Values estimated by a neural network for possibly hypothetical materials

When rhombohedral InSe(0001) with a hexagonal Ti₂AlC(0001) overlayer is calculated with ML-r²SCAN+rVV10 with HSE06 band edges (remark: this method failed a lab check), the φBn is 0.67 eV.
When orthorhombic RuGa₂(111) with a monoclinic Nb₂Se(001) overlayer, coincidence cell 3 is calculated with ML-r²SCAN+rVV10 with HSE06 band edges (remark: this method failed a lab check), the φBn is 0.86 eV.